This document contains no calculations or measurements, only machine-learned estimates of what each named method would give. Some random noise has been added.

For the segregation energy for an extra Cu atom between lattice sites at the Si(111) face beneath a layer of In (remark: an idealized interface), the ML-predicted r2SCAN value is -1.6 eV.
If ML-predicted HSE06 is used for Ca on Si's site next to interstitial Au in zinc-blende SiGe (F-43m, an ordered alloy), the resulting pairing energy (neutral defects, positive means attraction) is about 2.63 eV.
Next is HfO2(111) (baddeleyite structure) coated with Mo(110), with an amount of S equivalent to 0.57 ML at the boundary (remark: not checked against measurements), where ML-predicted r2SCAN puts the work of separation (relaxed separated slabs minus the joined interface, per unit area, with the impurity on its preferred side) at 0.1 J/m^2.
For the complex binding energy (neutral pair from neutral constituents, energy released on pairing) of Ru_{Si}-Cu_{Si} in zincblende Si₀.₅Ge₀.₅ (ordered alloy), ML-predicted HSE06 yields 0.3 eV.
With ML-predicted r2SCAN, the dopant segregation energy for Sc3Si5 on Ge(001) with N occupying one Ge site at the interface (remark: an idealized interface) is -2.93 eV.
For a system consisting of the oxygen-sodium pair (O_N–Na_i) in wurtzite aluminium nitride, the ML-predicted HSE06 binding energy (positive if they attract) (between neutral defects) is about 0.9 eV.
When a H–Ni defect pair (H<sub>i</sub>–Ni<sub>i</sub>) in zinc-blende AlAs (F-43m, #216) is treated with ML-predicted HSE06, the binding energy (positive if they attract) (between neutral defects) is 1.7 eV.
Based on ML-predicted HSE06, the E_b (neutral pair from neutral constituents, isolated defects minus complex) for substitutional Cu next to a Zr interstitial (Cu_{Ge}–Zrᵢ) in diamond-cubic germanium (Fd3̄m, No. 227) is estimated at 2.45 eV.
Going by ML-predicted r2SCAN, the film-substrate work of separation (including relaxation, with the impurity remaining on the surface where it is more stable) for a film of Cu(001) on RuB2(110) (ruthenium diboride structure) with Cl at a dose of 1.0e15 cm^-2 at the interface (remark: not checked against measurements) should be 0.6 J/m^2.
In this work, the interfacial segregation energy for one Zr atom in an interstitial position at the plane of contact between Nb5Si3 and Ge(111) (remark: an idealized interface) at the ML-predicted r2SCAN level is about -2.5 eV.
Checked the ML-predicted r2SCAN dopant segregation energy (best interface site relative to the semiconductor interior, negative if the interface is preferred) for interstitial Au at the plane of contact between Ti5Sn3 (relaxed from COD 1541129) and Si(111) (remark: an idealized interface) and got about -3.5 eV.
Within the ML-predicted r2SCAN approximation, the dopant segregation energy for a single O interstitial at the junction of Ca5Ge3 and SiGe(001) (remark: an idealized interface) takes the value -2.5 eV.
We report the ML-predicted HSE06 trap binding energy (last interstitial only, all species neutral, positive if trapped) for α-germanium containing the Zr interstitial attached to a vacant site bordered by three Zn in substitutional positions as 2.53 eV.
In the case of the Au(111)/Mo-terminated Mo2B(001) (CuAl2 structure) junction incorporating B at a dose of 9.8e14 cm^-2 (remark: not checked against measurements), the relaxed separation work from ML-predicted r2SCAN is 2.0 J/m^2.
